Machine-learning estimates, not calculations

We ran ML-predicted r2SCAN+rVV10 on Fm-3m Rh(111)/P-3m1 Pr$_2$O$_2$S(01-11) (remark: this method failed a lab check: work of separation) and found that its work of separation W$_{sep}$ is 1.77 J/m^2.

We ran ML-predicted r2SCAN+rVV10 on Pm-3m SrMg(111)/Pnma Ni$_2$Ge(001) and found that its work of separation W$_{sep}$ is 2.86 J/m^2.

We ran ML-predicted r2SCAN+rVV10 on P6/mmm TaB$_2$(10-12)/C2/m Ga$_4$GeO$_8$(001) (remark: this method failed a lab check: work of separation) and found that its work of separation W$_{sep}$ is 2.71 J/m^2.

When Pm-3m ScAl$_3$(111)/P3$_1$21 AlPO$_4$(0001) is calculated with ML-predicted r2SCAN+rVV10 (remark: this method failed a lab check: work of separation), the work of separation W$_{sep}$ is 1.43 J/m^2.

When Fdd2 Ba3P4(010) on I4/m CsAgO(110) is calculated with ML-predicted r2SCAN+rVV10, the work of separation W$_{sep}$ is 0.79 J/m^2.

When Fm-3m Yb(111)/P6$_3$/mmc Mg(10-11) is calculated with ML-predicted r2SCAN+rVV10, the work of separation W$_{sep}$ is 1.45 J/m^2.

We ran ML-predicted r2SCAN+rVV10 on P63/mmc AlTi4N3(0001) on R-3m RbSmSe2(10-14) (remark: this method failed a lab check: work of separation) and found that its work of separation W$_{sep}$ is 1.78 J/m^2.

When I4$_1$/amd Sn(110)/C2/m As$_2$Te$_3$(100) is calculated with ML-predicted r2SCAN+rVV10 (remark: this method failed a lab check: work of separation), the work of separation W$_{sep}$ is 0.41 J/m^2.

We ran ML-predicted r2SCAN+rVV10 on Pm-3m LaSn$_3$(111)/Fm-3m CaF$_2$(111) (remark: this method failed a lab check: work of separation) and found that its work of separation W$_{sep}$ is 0.48 J/m^2.

We ran ML-predicted r2SCAN+rVV10 on P-3m1 Ti2O(0001) on Cmcm CaPtO3(110) (remark: this method failed a lab check: work of separation) and found that its work of separation W$_{sep}$ is 7.74 J/m^2.

We ran ML-predicted r2SCAN+rVV10 on P6$_3$/mmc Co(10-10)/Pm-3m MgAg(110) and found that its work of separation W$_{sep}$ is 2.77 J/m^2.

We ran ML-predicted r2SCAN+rVV10 on P4/nmm ZrS(001)/P6$_3$/mmc Na$_3$As(0001) (remark: this method failed a lab check: work of separation) and found that its work of separation W$_{sep}$ is 0.31 J/m^2.

When Pm-3m NdZn(100) on Fddd TiGe2(010) is calculated with ML-predicted r2SCAN+rVV10, the work of separation W$_{sep}$ is 2.56 J/m^2.

When K2Te(111) [Fm-3m] covered by Rb2PtCl6(111) [Fm-3m] is calculated with ML-predicted r2SCAN+rVV10, the work of separation W$_{sep}$ is 0.25 J/m^2.

We ran ML-predicted r2SCAN+rVV10 on Pnma LaInO3(100) on F-43m ZnSe(110) and found that its work of separation W$_{sep}$ is 1.13 J/m^2.

When Fd-3m MgCu2(100) on I41/amd Mo2N(001) is calculated with ML-predicted r2SCAN+rVV10, the work of separation W$_{sep}$ is 2.76 J/m^2.

When Pnma CaTiO3(100) on I-42m Cu2CdSnS4(001) is calculated with ML-predicted r2SCAN+rVV10, the work of separation W$_{sep}$ is 0.47 J/m^2.

We ran ML-predicted r2SCAN+rVV10 on Pnma PdGe(101)/C2/m Nb$_2$Se(001) and found that its work of separation W$_{sep}$ is 1.42 J/m^2.

We ran ML-predicted r2SCAN+rVV10 on Pmmn Ag$_3$Sn(001)/P4$_2$/mnm IrO$_2$(110) and found that its work of separation W$_{sep}$ is 1.83 J/m^2.

We ran ML-predicted r2SCAN+rVV10 on I4/m Ba2CaWO6(101) on P63mc AlN(0001)A and found that its work of separation W$_{sep}$ is 2.41 J/m^2.

When Fd-3m ZrMo$_2$(110)/R-3m Bi(01-12) is calculated with ML-predicted r2SCAN+rVV10, the work of separation W$_{sep}$ is 2.98 J/m^2.

We ran ML-predicted r2SCAN+rVV10 on P6$_3$/mmc Ta$_2$AlC(0001)/Im-3m Na(110) and found that its work of separation W$_{sep}$ is 1.68 J/m^2.

We ran ML-predicted r2SCAN+rVV10 on I4/mmm TaNi$_2$(112)/P4/mmm CoPt(100) and found that its work of separation W$_{sep}$ is 4.98 J/m^2.

We ran ML-predicted r2SCAN+rVV10 on Pm-3m TbZn(110) on P63/mmc Na3As(0001) (remark: this method failed a lab check: work of separation) and found that its work of separation W$_{sep}$ is 0.84 J/m^2.

We ran ML-predicted r2SCAN+rVV10 on Pm-3m HfRu(100)/P4/nmm PrOI(001) (remark: this method failed a lab check: work of separation) and found that its work of separation W$_{sep}$ is 0.68 J/m^2.

We ran ML-predicted r2SCAN+rVV10 on Pmn2$_1$ WTe$_2$(001)/Pnma SnS(100) (remark: this method failed a lab check: work of separation) and found that its work of separation W$_{sep}$ is 0.34 J/m^2.

We ran ML-predicted r2SCAN+rVV10 on P6$_3$/mmc Tm(10-11)/Fd-3m NdMg$_2$(110) and found that its work of separation W$_{sep}$ is 2.06 J/m^2.

We ran ML-predicted r2SCAN+rVV10 on Pbcn W$_2$C(010)/P4/mmm CoPt(101) and found that its work of separation W$_{sep}$ is 4.72 J/m^2.

We ran ML-predicted r2SCAN+rVV10 on Fd-3m ZnGa$_2$O$_4$(100)/Amm2 BaTiO$_3$(100) and found that its work of separation W$_{sep}$ is 1.92 J/m^2.

We ran ML-predicted r2SCAN+rVV10 on Pm-3m YZn(100)/Fm-3m ZrN(100) and found that its work of separation W$_{sep}$ is 2.13 J/m^2.

When P6/mmm NbAu$_2$(10-10)/Pm-3m Ba$_3$SnO(100) is calculated with ML-predicted r2SCAN+rVV10, the work of separation W$_{sep}$ is 2.02 J/m^2.

We ran ML-predicted r2SCAN+rVV10 on I4/mmm In(101) on Fm-3m LuN(100) (remark: this method failed a lab check: work of separation) and found that its work of separation W$_{sep}$ is 0.89 J/m^2.